Estimates, from a fitted model

Table. ML-estimated melting point [K].
Li₂SnSe₂ 1041
Hf2N 2890
LaNbSe₄ (Fm3̄m, #225) 1513
SnAg2HgS4 1104
ZrFe (Pm3̄m, #221) 1821
As₄N₆O 756
Sb₂Rh₃SSe 1286
SrZnAsF 1538
Sm3Si2H9O13 1053
Rb₆CuCl₈ 760
AlFeSe₃ 1208
K₃BiBr₆ 771
Pr26In9Cu8 1000
KGdO₂ (Pna2₁, #33) 2018
Eu₃Lu₂Tl₃B₂Pt₄ 1486
La₀.₉Gd₀.₁Cl₃ (P6₃/m, #176) 1061
Cs₉Yb₃CdTe₆Se₄ 1138
InCl₃ 681
Y₀.₉₅Er₀.₀₅B₅.₇ 2591
GdGa₀.₈In₁.₂ (P6/mmm, #191) 1498
Li₁₀Bi₂Br₃O₁₆ 962
Ti₃Ho₂Os 1570
La₆C₂S₁₃ 1579
Ge2H2O3 503